Q: What does ML-r²SCAN+rVV10 give for the hexagonal Cr2AlC(0001)/monoclinic Ag2SiS3(001) interface?
A: The interface dipole potential step ΔV is 0.23 eV.

Task: estimate the ML-r²SCAN result for Fr2MgP [P4/nmm].
Answer: net magnetization 0.004 μB per atom

Q: What does ML-r²SCAN give for Rb2NiAu2S4 [Fmmm]?
A: The m_e*[001] is 0.96 m_e.

Q: What does ML-r²SCAN give for Rb2Si4GeRuO13 [P1]?
A: The ΔH_f (incl. SOC) is -2.46 eV per atom.

Task: estimate the ML-r²SCAN+rVV10 result for NaDyS2 [P-1, No. 2] (at 300 kelvin).
Answer: constant-volume volumetric heat capacity ρc_v 1.73 MJ/(m³ K)

Q: What does ML-r²SCAN+U give for SrMoTeO6 [P4/mmm, No. 123]?
A: The in-plane (ab) electron effective mass is 1.47 m_e.

Task: estimate the ML-r²SCAN result for LaY3Al2 [Pmc21].
Answer: N(E_F) 0.87 per eV per atom

Q: What does ML-r²SCAN give for AgY(SO4)2 [R-3, No. 148]?
A: The K is 39 GPa.

Task: estimate the ML-r²SCAN result for Ag2ZnSiO4 [Pc].
Answer: binding energy of the electron polaron 71 meV

Q: What does ML-r²SCAN give for YZr7GaCo7Ge4 [C2/m, No. 12]?
A: The product of resistivity and electron mean free path along the most favourable axis is 24.6 ×10⁻¹⁶ Ω m².

Task: estimate the ML-r²SCAN result for Zr3Mo [Cmcm, No. 63].
Answer: Poisson ratio (ν) 0.365

Q: What does ML-r²SCAN give for Mg8TeSe7 [F-43m, No. 216]?
A: The longitudinal piezoelectric d constant maximised over direction is 5.5 pC/N.